{"formula": "TaAg6Ga5", "sg": "Cmmm", "case": "(151) surface", "xc": "ML-RPBE", "ΔE_S (RPBE) [eV]": -1.51}
{"formula": "Cr6UP4 (010) surface", "sg": "Pmmn, orthorhombic", "xc": "ML-RPBE", "ΔE_N (RPBE) [eV]": -1.35}
{"formula": "RuYSi2 (131) surface", "sg": "Cmcm, orthorhombic", "xc": "an ML model of the study of adsorption in HSE06+D4 (starting from r2SCAN+D4's structures)", "energy of adsorption of CO from the D4-corrected HSE06 hybrid functional [eV]": -2.01}
{"formula": "InNbNi2 (211) surface", "sg": "Fm-3m, cubic", "xc": "an ML model of the study of adsorption in HSE06 (starting from r2SCAN's structures)", "E_ads(H) from HSE06 [eV]": -0.88}